Rough figures, taken from calculations and perturbed at random.

The predicted binding energy of the complex ((Al_Hf-Cu_i)^{0} from Al_Hf^{-} + Cu_i^{+}, positive means attraction) for Al on the Hf site adjacent to the Cu interstitial (Al_Hf–Cu_i) in m-HfO2, using approximate r²SCAN, is about 1.1 eV.
We consider Be on the B site adjacent to Si on the B site (Be_B–Si_B) in c-BAs, for which the approximate HSE binding energy of the complex (neutral pair from neutral constituents, positive means attraction) is about 2.69 eV.
For 1L-ZrNBr/1L-phosphorene, the CBO (top layer − the bottom layer) at the approximate r2SCAN+rVV10 with HSE06 band edges level of theory is about -0.56 eV.
As for diffusion of the Ni_Au-V_Au complex in fcc Au (No. 225) (remark: 2 of the search's elastic bands or relaxations gave no result, which could hide a lower path), the activation energy for diffusion (Ea) with approximate r²SCAN comes out at 1.0 eV.
The short answer is that the approximate HSE substitutional impurity energy in the bulk of the silicon, referenced to the principal interfacial site for B in place of Ge or Si at the interface of Si0.75Ge0.25 on Si(110) (1.19×10¹⁴ per cm²) (remark: the alloy is an ordered stand-in) is about 0.1 eV.
The value we adopt for the approximate HSE06+SOC segregation energy relative to the bulk of an amorphous Ti0.33(Si,Ge)0.67 contact to Si0.5Ge0.5 (sample 2) with one Ge atom in the film (site 1, coordinated to 1 Ti and 4 Ge) replaced by Sb is -1.2 eV.
The relative energy when substituting for Ga in the first GaN atomic layer (main interface site = 0) obtained with approximate HSE for beryllium substituted for aluminum or gallium at the interface between AlN and the GaN(0001) substrate (2D concentration of 2.85×10¹⁴ atoms per cm²) is 0.1 eV.
With exchange and correlation described by approximate r2SCAN+rVV10 with HSE06 band edges, the electron barrier height for the Ta(110)/ML PtSe2 junction (remark: the sheet didn't stay whole; this method failed a lab check: a barrier's change between two contacts, against spectra) is 1.51 eV.
With exchange and correlation described by approximate r²SCAN, the barrier to migration in the [0 0 1] direction for Fe interstitial migration in rutile TiO2 (No. 136, q=+3, unpaired electrons: 3) (remark: The test that the top is a first-order saddle didn't settle; If the spin changes on the way, to 5 unpaired electrons, the barrier in r2SCAN could be as low as 0.20 eV; In HSE06 the form with 5 unpaired electrons is 0.30 eV lower, and its own barrier is 0.24 eV) is about 0.74 eV.
The approximate r2SCAN (VASP, unrelaxed, cells: 4, k points: 2) data give the electron SBH shift for B for Si in plane 3 (site 4, with 4 Si as neighbours) at a contact of amorphous Ti0.50Si0.50 on Si, sample 14 as about 0.3 eV.
